These calculated values have been blurred a little, so none is exact.

For the (+1/0) charge transition level above the VBM of an Y dopant on a Hf site paired with a Sn dopant on a Hf site (Y_Hf–Sn_Hf) in baddeleyite-type HfO2, approximate PBE0 yields about 0.72 eV.
When an Y dopant on a Zr site paired with a La dopant on a Zr site (Y_Zr–La_Zr) in monoclinic O2Zr (remark: the host may rearrange around La_Zr–Y_Zr(+2); the host may rearrange around La_Zr–Y_Zr(+1)) is treated with approximate HSE06, the (+2/+1) charge transition level below the CBM is 4.9 eV.
Note that the approximate HSE06 association energy (neutral pair from neutral constituents, energy cost of separating the pair) for a Zn dopant on an Al site paired with a N dopant on an O site (Zn_Al–N_O) in α-Al2O3 is 1.2 eV.
Based on approximate HSE06, the association energy (neutral pair from neutral constituents, energy cost of separating the pair) for C on O's site next to interstitial H in monoclinic ZrO2 (P21/c) is estimated at 3.89 eV.
With approximate r2SCAN+rVV10 with HSE06 band edges, the ΔE_v (bottom layer relative to the top layer) for GeS on PtSTe (remark: this method failed a lab check: barrier for holes) is 0.28 eV.
Using approximate r²SCAN, we find that the band offset shift (GaAs − Ge) for GaAs on Ge(001) with Si incorporated on Ge sites at the interface (areal density 1.55 × 10¹⁴ cm⁻²) is -0.04 eV.
Modelling a rhombohedral MoS2 (0001)/cubic Cu3NbS4 (110) junction with approximate r2SCAN+rVV10 with HSE06 band edges, one finds that the ΔE_c (film relative to the substrate) is about -1.45 eV.
The approximate HSE06 prediction for the association energy (neutral pair from neutral constituents, energy cost of separating the pair) of Si on Hf's site next to W on Hf's site in HfZrO4 (Pc, an ordered alloy) is 0.20 eV.
Next is C on O's site next to N on O's site in α-Al2O3 (R-3c), where approximate HSE06 puts the (+1/0) charge transition level above the VBM at about 3.72 eV.
The approximate HSE06 interfacial segregation energy relative to bulk GaAs for germanium substituted for aluminum or gallium at the interface between AlAs and the GaAs(001) substrate (areal density 1.56 × 10¹⁴ cm⁻²) is about -0.03 eV.
System: the Ge-site C impurity in the a-Ti0.50(Si,Ge)0.50 contact layer on Si0.5Ge0.5 (sample 10, site 11, coordination shell: 6 Ti, 2 Si); functional: approximate HSE06 + SOC; electron barrier height shift: 0.04 eV.
Within approximate HSE06, the ΔE for impurity transfer (bulk Si → bulk Si0.5Ge0.5) for an interstitial bromine impurity at the film-substrate interface of Si0.5Ge0.5 on Si(111) (areal density 1.95 × 10¹⁴ cm⁻²) (remark: another sort of site lies lower; the alloy is an ordered stand-in) comes to about -0.2 eV.
Based on approximate HSE06, the barrier to migration along the (0 0 1) plane for diffusion of interstitial Cu in trigonal La2O3 (No. 164, hexagonal, 2+ charge state, unpaired electrons: 1) (remark: The lowest form's or the saddle's largest moves, in the smaller cell and then in HSE06, add up to over 0.8 Å, so HSE06's value is less sure) is estimated at 0.15 eV.
When diffusion of interstitial C in SeZn (neutral charge state, unpaired electrons: 2) (remark: If the spin changes on the way, to 0 unpaired electrons, the barrier in r2SCAN could be as low as 0.99 eV; If the spin changes on the way, to 0 unpaired electrons, the barrier in HSE06 could be as low as 0.88 eV; In r2SCAN, in the smaller cell, this record's own spin lies at only 0.86 eV at the highest saddle of the path with 0 unpaired electrons) is treated with approximate r²SCAN, the three-dimensional migration energy is about 1.6 eV.
The E_seg (bulk → site) that approximate r2SCAN (VASP, relaxed) assigns to the S-doped a-Ti0.33(Si,Ge)0.67/Si0.5Ge0.5 contact (sample 2, dopant on Ge site 3 in plane 1, next to 1 Ti, 2 Ge and 1 Si) is about -1.4 eV.
Estimated unrelaxed separation energy per unit area for the ML MoTe2/In (001) interface (approximate r2SCAN+rVV10): about 0.25 J/m².
With exchange and correlation described by approximate HSE06 + SOC, the ΔE_c (second layer relative to the first layer) for a Zn0.625Mg0.375S0.5Se0.5/GaAs heterostructure (substrate: GaAs(110)) (remark: this method failed a lab check: barrier for electrons) is -0.28 eV.
If you need the lowest energy found at a separation of 4.56 Å relative to the nearest-neighbor pair (charge state 0) for a Li dopant on a Zn site paired with an In dopant on a Zn site (Li_Zn–In_Zn) in OZn, approximate r²SCAN gives 0.18 eV.
